Wherever a method is named below, the value is a machine-learned estimate of what it would give, not a calculation or measurement. Some random noise has been added.

Note that the ML-HSE06 pair binding energy for Pt at a site normally held by Mo immediately neighbouring Bi at a site normally held by Mo in monolayer MoSe2 (remark: all defects neutral) is about 1.2 eV.
For the 1NN complex of the O-on-S substitution with one Ta atom in place of a host W atom in monolayer WS2, we find the ML-HSE06 binding energy (neutral pair relative to its separate neutral parts, positive if bound) to be 0.67 eV.
Checked the ML-HSE06 binding energy for neutral pair from neutral constituents (isolated defects minus complex) for a defect pair of the H interstitial and the vanadium interstitial in wurtzite gallium nitride (P63mc, no. 186) and got 2.0 eV.
Estimated binding energy (neutral pair from neutral constituents, isolated defects minus complex) for nitrogen replacing oxygen complexed with interstitial fluorine in C-type Y2O3 (ML-HSE06): 0.34 eV.
If ML-HSE06 is used for a Re atom occupying a Sn lattice site next to a Li atom occupying a Sn lattice site in rutile SnO2 (P42/mnm), the resulting complex binding energy (neutral defects, positive = bound) is 3.5 eV.
Within the ML-HSE06 approximation, the binding energy (positive if they attract) (between neutral defects) for a Ta–Na defect pair (Ta_{Si}–Na_{i}) in 4H-SiC takes the value 0.8 eV.
For the pairing energy (isolated defects minus complex) for neutral pair from neutral constituents for a Pt–Mn defect pair (Pt_i–Mn_i) in cuprite Cu2O, the ML-HSE06 value is 3.00 eV.
We report the ML-HSE06 binding energy E_b (neutral defects, positive if bound) for strontium substituting for gallium adjacent to copper in an interstitial position in gallium arsenide as about 2.14 eV.
With ML-HSE06, the association energy (neutral pair from neutral constituents, positive if bound) for V_O-O_i in cubic In2O3 is 4.38 eV.
This section concerns Ga on Si's site next to Te on C's site in 4H-SiC (P63mc), whose binding energy (positive if they attract) (between neutral defects) in ML-HSE06 is 3.3 eV.
With the ML-HSE06 functional, the binding energy of the complex for neutral defects (positive = bound) for S incorporated on the O sublattice next to a Mn interstitial defect in θ-Al2O3 works out to 0.33 eV.
If ML-HSE06 is used for Sr on W's site next to interstitial Ti in 2H-WSe2 (P63/mmc), the resulting binding energy (energy cost of separating the pair) for neutral defects is about 2.2 eV.
Entry for a defect pair of Ti substituting for Y and an Y-site vacancy (TiY–VY) in cubic Y2O3: ML-HSE06 binding energy (positive if they attract) (between neutral defects) = 4.33 eV.
The ML-HSE06 binding energy (energy released on pairing) for neutral defects for the H–Br complex (H_{i}–Br_{O}) in cuprite (cuprous oxide) is 1.1 eV.
Going by ML-HSE06, the binding energy (positive if they attract) (between neutral defects) for a vacancy on the zirconium sublattice next to substitutional rhenium on the zirconium site (V$_{\mathrm{Zr}}$–Re$_{\mathrm{Zr}}$) in monoclinic O$_{2}$Zr (P2$_{1}$/c, No. 14) should be 3.26 eV.
In ML-HSE06, the association energy for neutral defects (positive if bound) associated with the Sb-Bi pair (Sb_O–Bi_O) in alpha-alumina (R-3c, rhombohedral) is about 1.70 eV.
For a Hf–O defect pair (Hf_i–O_i) in A-La2O3, the binding energy (positive if they attract) (between neutral defects) expected from ML-HSE06 is about 4.2 eV.
Entry for a single N atom replacing Se and Cl on the Se sublattice in adjacent positions in the monolayer WSe2 lattice: ML-HSE06 pair binding strength (energy by which the neutral pair lies below its separate neutral constituents) = 2.03 eV.
